Crystal; Space group; Functional; Transverse wave speed cT [km/s]
Zn2La; P6/mmm, hexagonal; ML-r2SCAN meta-GGA; 1.69